Estimated by a model fitted to DFT

ML-HSE06 predicts that the nickel–calcium complex (Ni_{i}–Ca_{Y}) in cubic Y2O3 (space group Ia-3) (remark: shallow levels aren't counted) has a transition level above valence band (0/-1) of 3.5 eV.
ML-predicted r2SCAN gives interstitial niobium (Nb_{i}) diffusion in hexagonal La2O3 (2+ charge state) a migration barrier of 1.8 eV.
ML-predicted HSE06 gives the tin–fluorine complex (Sn_{Si}–F_{C}) in 4H-SiC (space group P6_3mc) a binding energy (positive if they attract) (F_C(0) + Sn_Si(0) → F_C–Sn_Si(0)) of 1.22 eV.
ML-HSE06 predicts that interstitial C next to interstitial C in wurtzite AlN (space group P63mc) has a binding energy (positive if they attract) (C_i(-2) + C_i(-2) → C_i–C_i(-4)) of -0.11 eV.
ML-predicted HSE06 gives interstitial Cu next to interstitial H in wurtzite GaN (space group P63mc) a binding energy (positive if they attract) (Fermi level at the conduction band's bottom) of 1.19 eV.
ML-estimated r2SCAN predicts that vacancy-assisted diffusion of substitutional rhenium on niobium sites in Nb has a migration barrier of 1.62 eV.
ML-HSE06 gives Zr on Al's site next to interstitial N in α-Al2O3 (space group R-3c) (remark: shallow levels aren't counted) a transition level above valence band (+3/+2) of 0.91 eV.
surrogate HSE06 predicts that Cl on O's site next to Nb on Si's site in Si2N2O (space group Cmc21) (remark: shallow levels aren't counted) has a transition level below conduction band (+2/+1) of 4.39 eV.
ML-HSE06 gives interstitial titanium (Ti_{i}) diffusion in Si (2+ charge state) a migration barrier of 1.54 eV.
estimated HSE06 gives the fluorine–chlorine complex (F_{i}–Cl_{i}) in diamond (C) a binding energy (positive if they attract) (Cl_i(+1) + F_i(-1) → Cl_i–F_i(0)) of 2.46 eV.
ML-predicted HSE06 gives Pd on Ge's site next to interstitial Li in diamond-cubic Ge (space group Fd-3m) (remark: shallow levels aren't counted) a transition level above valence band (+1/0) of 0.15 eV.
ML-predicted HSE06 predicts that Mg on Hf's site next to P on Hf's site in monoclinic HfO2 (space group P21/c) has a binding energy (positive if they attract) (Mg_Hf(-2) + P_Hf(+1) → Mg_Hf–P_Hf(-1)) of 0.96 eV.
ML-HSE06 gives the lithium–beryllium complex (Li_{i}–Be_{Si}) in α-quartz SiO2 (space group P3_221) a binding energy (positive if they attract) (Be_Si(0) + Li_i(+1) → Be_Si–Li_i(+1)) of 0.65 eV.
surrogate r2SCAN predicts that vacancy-assisted diffusion of substitutional arsenic on tellurium sites in ZnTe (1+ charge state) has a migration barrier of 1.57 eV.
estimated HSE06 gives the sodium–beryllium complex (Na_{i}–Be_{i}) in hexagonal BN a binding energy (positive if they attract) (Be_i(0) + Na_i(+1) → Be_i–Na_i(+1)) of 0.76 eV.
ML-predicted HSE06 gives the vacancy–lutetium complex (v_{La}–Lu_{La}) in rhombohedral perovskite LaAlO3 a binding energy (positive if they attract) (Lu_La(0) + v_La(+2) → Lu_La–v_La(+2)) of 0.2 eV.